At the ML-r²SCAN level, K on H-terminated diamond(001) shows an interfacial energy of 0.61 J m-2.
According to ML-PBEsol+SOC, orthorhombic intermetallic Sr$_{2}$PtCu (space group Amm2, #38) has a bulk resistivity at room temperature of 15.4 μΩ·cm.
At the ML-r2SCAN+rVV10 level, amorphous Al–Ta–O (21.1 at.% Al, 13.5 at.% Ta and 65.4 at.% O) (remark: a learned potential made the glass) shows a ΔE$_{form}$ of -3.12 eV atom⁻¹.
At the ML-r²SCAN level, the (10-1) surface of Ca6SiTe5 (space group C2/m) shows a surface energy γ of 0.36 J m-2.
At the ML-r²SCAN level, a VLa gate on amorphous Al$_{2}$O$_{3}$ (remark: a learned potential made the glass; this method failed a lab check) shows an effective work function of 3.34 eV.
According to ML-r2SCAN+rVV10 with HSE06 band edges, As on Ge's site in Cs2GeTe2S (space group C2/m) (in the growth that favours it most) (remark: further charges may be stable) has a formation energy ΔE$_{f}$ with the Fermi level at the center of the bandgap of 0.81 eV.
At the ML-r2SCAN+rVV10 level, amorphous Si–La–Mg–O (23.3 at.% Si, 8 at.% La, 5.1 at.% Mg and 63.6 at.% O) (remark: a learned potential made the glass) shows a ΔE$_{form}$ of -3.18 eV atom⁻¹.
According to ML-PBEsol, tetragonal intermetallic Pd$_{5}$Bi$_{4}$ (space group I4/m, #87) has a predicted band-gap energy of 0.00 eV.
According to ML-HSE06, trigonal Pa$_{2}$RbCsGe$_{2}$O$_{10}$ (space group P$\bar{3}$m1, #164) has a predicted band-gap energy of 5.06 eV.
At the ML-HSE06 level, monoclinic Cu$_{2}$AgSnP$_{7}$ (copper silver tin phosphide) (space group P2$_{1}$/m, #11) shows an electronic dielectric constant of 13.1.
At the ML-HSE06+SOC level, Al0.125Ga0.875As0.5625Sb0.4375/In0.9375Ga0.0625As on InP(110) (remark: this method failed a lab check) shows a conduction band offset E$_{c}$(second layer) − E$_{c}$(first layer) of -0.59 eV.
At the ML-HSE06 level, substitutional O on the N site ($\mathrm{O_{N}}$) in cubic WN$_{2}$ (tungsten nitride) (space group Fd$\bar{3}$m, #227) (remark: further charges may be stable) shows a trap level E$_{t}$ − E$_{v}$ (+1/0) of 1.39 eV.
According to ML-r²SCAN, the (10$\bar{1}$1) surface of rhombohedral YSmCuSe$_{3}$ (yttrium samarium copper selenide) (space group R$\bar{3}$, #148) (remark: 4f levels left out) has an ionization potential of 4.49 eV.
According to ML-r²SCAN, LiCuUS3 (space group Cmcm) (remark: without LO-TO splitting) has a maximum zone-center phonon frequency (no LO-TO splitting) of 352 1/cm.
At the ML-r2SCAN and r2SCAN+rVV10 level, hexagonal La$_{3}$BeInS$_{7}$ (lanthanum beryllium indium sulfide) (space group P6$_{3}$, #173) shows an ε$_{s}$ of 17.4.
At the ML-r²SCAN level, Ta with Zn in solid solution (600 K) shows a grain boundary segregation free energy of -0.81 eV.
According to ML-r²SCAN, beryllium dissolved at low concentration in cubic Ir (space group Im$\bar{3}$m, #229) has an enthalpy of solution from the pure element of -0.87 eV.
At the ML-HSE06+SOC level, the In$_{0.0625}$Al$_{0.4375}$Ga$_{0.5}$N/AlGaN (37.5% Al) heterojunction grown on GaN(10$\bar{1}$0) (remark: this method failed a lab check) shows a conduction band offset E$_{c}$(second layer) − E$_{c}$(first layer) of 0.11 eV.
According to ML-HSE06, the (1$\bar{2}$0) triclinic SbTeSe$_{2}$ surface (space group P1, #1) (from the bulk band edges) has an ionization potential of 5.21 eV.
At the ML-r²SCAN level, monoclinic intermetallic Zn$_{6}$Ga$_{2}$Al (space group C2/m, #12) shows a predicted band-gap energy of 0.00 eV.
At the ML-HSE06 level, triclinic C$_{17}$H$_{13}$F$_{4}$NOS (space group P$\bar{1}$, #2) shows a predicted band-gap energy of 3.83 eV.
At the ML-r²SCAN level, In and Sb on each other's sites in NbIn2SbO8 (space group P2/c) (charge: 0) shows a ΔE for site exchange of a nearby atom pair of 0.92 eV.
According to ML-r²SCAN, MgFe2O3 (space group Imm2) has an electronic dielectric constant of 4.76.
At the ML-r²SCAN level, the (120) surface of monoclinic MnFe$_{2}$Ge$_{3}$ (manganese iron germanide) (space group P2$_{1}$, #4) shows an E$_{vac}$ − E$_{F}$ of 4.54 eV.
According to ML-r2SCAN+rVV10, amorphous Si–In–B–O (22.4 at.% Si, 6.7 at.% In, 6.4 at.% B and 64.5 at.% O) (remark: a learned potential made the glass) has a Young's modulus E of 58 GPa.
According to ML-r2SCAN with hybrid band edges, the amorphous Hf$_{0.8}$Si$_{0.2}$O$_{1.2}$/4H-SiC heterojunction (remark: a learned potential made the glass; this method failed a lab check) has a CBO (barrier for electrons) of 0.89 eV.
At the ML model of the study of a defect (r2SCAN, against HSE06's band edges) level, substitutional Sn on the Ga site ($\mathrm{Sn_{Ga}}$) in cubic ordered Al$_{0.5}$Ga$_{0.5}$P (space group F$\bar{4}$3m, #216) (remark: further charges may be stable) shows a defect formation energy (DFE) with E$_{F}$ at the center of the band gap, under defect-favoring growth conditions of 0.20 eV.
At the ML-r²SCAN level, a neutral N-site vacancy ($\mathrm{V_{N}}$) in orthorhombic NdMoN$_{2}$ (neodymium molybdenum nitride) (space group Pnma, #62) (μ_N at the N-rich limit) shows a ΔE$_{f}$ of 2.13 eV.
At the ML-r2SCAN+rVV10 with HSE06 band edges level, the Cu(111)–PbF$_{2}$(111) interface shows an n-type SBH of 2.34 eV.
At the ML-r2SCAN, quasi-harmonic to first order level, triclinic Ca$_{3}$Mg$_{8}$CdO$_{12}$ (calcium magnesium cadmium oxide) (space group P1, #1) shows a mean linear thermal expansion coefficient at 300 K from r2SCAN of 11.5 10⁻⁶/K.
According to ML-r2SCAN+rVV10 with HSE06 band edges, monolayer HfSe2 on Sn(100) (remark: this method failed a lab check) has an n-type SBH of 0.23 eV.
At the ML-r2SCAN+rVV10 with HSE06 band edges level, monolayer Bi2Te3 on NiTe2 (remark: this method failed a lab check) shows an n-type SBH of -0.44 eV.